compound & symmetry & method & hole effective mass mh* [m0] \\
\hline
triclinic K8VH16C7N8O20 & P-1 & ML-r2SCAN+rVV10 & 34 \\